Surrogate-model predictions for materials that may not exist (not first-principles results).

Ti5Mn4Fe (P4/mmm) by ML-DFT-r2SCAN -> shear-wave speed cs 3.1 km/s
Y6AgS5 (C2/m) by ML-DFT-r2SCAN -> elastic stiffness constant C66 50 GPa